Properties predicted by machine learning for possibly hypothetical materials.

compound & space group & case & functional & migration barrier [eV] \\
\hline
BaMoO$_{8}$W$_{2}$ & P-1 & Ba vacancy diffusion, ion charge: 2, path: the easiest & ML-r2SCAN+U on a learned potential's paths & 1.67 \\
Be2GeSiN4 & Pc & Ge migration by the vacancy mechanism, charge: 2, path: the easiest & ML-r2SCAN on a learned potential's paths & 2.44 \\
Fe$_{3}$PtSn & Pm-3m & Pt vacancy diffusion, path: the easiest & ML-r2SCAN on a learned potential's paths & 1.89 \\
Ca3Ti2O7 & I4/mmm & Ca migration by the vacancy mechanism, charge: 2, path: the easiest & ML-r2SCAN on a learned potential's paths & 1.25 \\